an ML model of a learned potential predicts that non-crystalline Si0.56Mg0.44O1.56 has a ρ of 2.54 g cm⁻³.
an ML model of a learned potential predicts that non-crystalline Ta0.35Al0.28Si0.27Sr0.1O1.94 has a ρ of 4.57 g cm⁻³.
an ML model of a learned potential gives non-crystalline silicon lanthanum oxynitride (Si0.63La0.37O1.343N0.315) a ρ of 4.18 g cm⁻³.
an ML model of a learned potential predicts that SiTiOxNy glass (Si:Ti = 94:6, O:N = 95:5) has a ρ of 2.25 g cm⁻³.